Within ML-r²SCAN, BaCa4Mg [I41/acd] is found to have a density of states at the Fermi energy of 0.99 per eV per atom. Within ML-r²SCAN, Sc₂Ti₂Cu₂O [P4/mmm] is found to have a density of states at the Fermi energy of 0.591 per eV per atom. La₃AsC [Cmcm] was studied in ML-r²SCAN+rVV10, where its density of states at the Fermi energy equals 0.578 per eV per atom. Within ML-r²SCAN, Ba₅Pt₂Zn₅ [Pmma] is found to have a density of states at the Fermi energy of 0.666 per eV per atom. Within ML-r²SCAN, BaLaHf2Zn [R3m] is found to have a density of states at the Fermi energy of 0.89 per eV per atom. Within ML-r²SCAN, SbPd₂Ru₂Au₃ [C2/m] is found to have a density of states at the Fermi energy of 0.560 per eV per atom. La₃Zn₄As₂ [C2/m] was studied in ML-r²SCAN, where its density of states at the Fermi energy equals 0.503 per eV per atom. LaNb₂AsAu₈ [Pmm2] was studied in ML-r²SCAN, where its density of states at the Fermi energy equals 0.404 per eV per atom. Within ML-r²SCAN, Pt5SiBi [P-1] is found to have a density of states at the Fermi energy of 0.399 per eV per atom. Al₂NiIr₃Si₄ [P4̄m2] was studied in ML-r²SCAN, where its density of states at the Fermi energy equals 0.326 per eV per atom. Within ML-r²SCAN, DyPt₈As₂ [C2/m] is found to have a density of states at the Fermi energy of 0.439 per eV per atom. Ba₃CaPt₈ [R3m] was studied in ML-r²SCAN, where its density of states at the Fermi energy equals 0.583 per eV per atom. Within ML-r²SCAN, NiCo₅S [P4/mmm] is found to have a density of states at the Fermi energy of 0.74 per eV per atom. Ta₆VIr₂Au₃O₂₄ [P1] was studied in ML-r²SCAN, where its density of states at the Fermi energy equals 0.110 per eV per atom. CdP₁₅ [P1̄] was studied in ML-r²SCAN+rVV10, where its density of states at the Fermi energy equals 0.238 per eV per atom. Sr₃Pd₃Zn [P1] was studied in ML-r²SCAN, where its density of states at the Fermi energy equals 0.394 per eV per atom. Mg₅Ag₄Sn [P4/mmm] was studied in ML-r²SCAN, where its density of states at the Fermi energy equals 0.293 per eV per atom. Mg6GaAl [P4/mmm] was studied in ML-r²SCAN, where its density of states at the Fermi energy equals 0.393 per eV per atom. GePd4BiSb2 [P4/mmm] was studied in ML-r²SCAN, where its density of states at the Fermi energy equals 0.473 per eV per atom. MgPd₂As [P4/mmm] was studied in ML-r²SCAN, where its density of states at the Fermi energy equals 0.352 per eV per atom. Within ML-r²SCAN+rVV10, Ca₃Sb₂F [Pm] is found to have a density of states at the Fermi energy of 0.231 per eV per atom. Within ML-r²SCAN, Ta₂Pt₉Cu [P4/mmm] is found to have a density of states at the Fermi energy of 0.422 per eV per atom. PaBe₁₃ [Fm3̄c] was studied in ML-r²SCAN, where its density of states at the Fermi energy equals 0.296 per eV per atom. Within ML-r²SCAN, V₄CrAl [C2/m] is found to have a density of states at the Fermi energy of 0.77 per eV per atom.